Machine-learning estimates, not calculations

HfZrO4 (Pc), In on Zr's site next to W on Hf's site, an ordered alloy; surrogate HSE06 (remark: shallow levels aren't counted); +2/+1 charge-state transition energy above the VBM 0.36 eV
α-Al2O3, complex of arsenic at an oxygen site and nitrogen at an oxygen site; ML-HSE06; fixed-charge binding energy (q = +1) 1.86 eV
bulk 2H-WS2, 1NN complex of the Se_S substitutional defect with Be at an interstitial site; ML-HSE06 (remark: shallow levels aren't counted); +1/0 level, VBM-referenced 1 eV
HfO2 (P21/c), interstitial Re atoms with charge +2, monoclinic; ML-predicted r2SCAN; migration barrier 3.23 eV